Output of a DFT surrogate for possibly hypothetical materials (not first-principles results).

formula; space group; theory; lowest volume plasmon energy E_p [eV]
LaFe3Sn; I4mm; ML-r2SCAN meta-GGA; 13